{"compound": "BiCrTiO6", "space_group": "P42nm", "method": "ML-r²SCAN+U", "magnetic moment [μB/atom]": 0.000}